Neither calculated nor measured, every value below is a machine-learned model's estimate of what the named method would find. Some random noise has been added.

Entry for a nearest-neighbor Auᵢ–Si_Se pair in 2H-Se₂W (P6₃/mmc, no. 194): ML-predicted hybrid DFT (HSE06) binding energy (positive if they attract) (between neutral defects) = 1.8 eV.
The E_bind (isolated defects minus complex) for neutral pair from neutral constituents obtained with ML-predicted hybrid DFT (HSE06) for the P_Ga–W_i pair in CuAu-type InGaAs2 (ordered mixed crystal) is 2.1 eV.
Our ML-predicted hybrid DFT (HSE06) estimate of the association energy for neutral defects (> 0 is attractive) for a F–B defect pair (F_N–B_i) in h-boron nitride (P63/mmc, hexagonal) is about 5.63 eV.
Modelling a Ge–Co defect pair (Ge_Sr–Co_Sr) in tetragonal strontium titanate (I4/mcm) with ML-predicted hybrid DFT (HSE06), one finds that the binding energy (> 0 is attractive) for neutral defects is 0.66 eV.
Estimated binding energy of the complex (neutral pair from neutral constituents, positive means attraction) for Ru on Sc's site next to interstitial Au in cubic Sc2O3 (Ia-3) (ML-predicted hybrid DFT (HSE06)): 1.1 eV.
Applied to a complex of an O interstitial and Zn replacing Si in alpha-quartz silicon dioxide, ML-predicted hybrid DFT (HSE06) gives the pair binding energy (isolated defects minus complex) for neutral pair from neutral constituents as about 2.38 eV.
Entry for Re on Si's site next to interstitial Al in 3C-SiC (F-43m): ML-predicted hybrid DFT (HSE06) binding energy (positive if they attract) (between neutral defects) = about 2.08 eV.
For Bi on Ga's site next to interstitial Al in β-Ga2O3 (C2/m), the binding energy (positive if they attract) (between neutral defects) at the ML-predicted hybrid DFT (HSE06) level of theory is 0.88 eV.
Next is Te on S's site next to interstitial Mo in 2H-WS2 (P63/mmc), where ML-predicted hybrid DFT (HSE06) puts the binding energy (positive if they attract) (between neutral defects) at 2.0 eV.
At the ML-predicted hybrid DFT (HSE06) level, the complex binding energy (positive if bound) for neutral defects for the vacancy-scandium pair (Va(Sn)–Sc(Sn)) in tetragonal tin(II) oxide is about 0.2 eV.
The ML-predicted hybrid DFT (HSE06) number for the binding energy of the complex for neutral defects (energy cost of separating the pair) of a complex of Al incorporated on the Ga sublattice and a Ga vacancy defect (Al_Ga–Vac_Ga) in InGaZnO4 (P2/m, monoclinic, ordered alloy phase) is 0.2 eV.
System: S in an interstitial position adjacent to substitutional Bi on the Al site in corundum (Al2O3); functional: ML-predicted hybrid DFT (HSE06); E_bind for neutral defects (energy cost of separating the pair): 4.5 eV.
For the association energy (energy cost of separating the pair) for neutral defects of the N_i-Sb_O associate in alpha-Al2O3 (R-3c, No. 167), ML-predicted hybrid DFT (HSE06) yields 4.5 eV.
The ML-predicted hybrid DFT (HSE06) number for the binding energy (positive if they attract) (between neutral defects) of the (Be(Ga)–Ag(i)) defect complex in zinc-blende GaAs (F-43m, No. 216) is 1.5 eV.
Entry for a pair made of oxygen-site phosphorus and aluminum-site nickel in corundum (Al2O3): ML-predicted hybrid DFT (HSE06) binding energy (positive if they attract) (between neutral defects) = about 2.1 eV.
ML-predicted hybrid DFT (HSE06) puts the pair binding energy for neutral pair from neutral constituents (isolated defects minus complex) for the (Sb_O + Si_O) complex in ceria (cerium(IV) oxide) (Fm3̄m) at -1.1 eV.
What does ML-predicted hybrid DFT (HSE06) give for the binding energy (positive if they attract) (between neutral defects) of Bi on O's site next to Bi on O's site in cubic Y2O3 (Ia-3)? 1.47 eV.
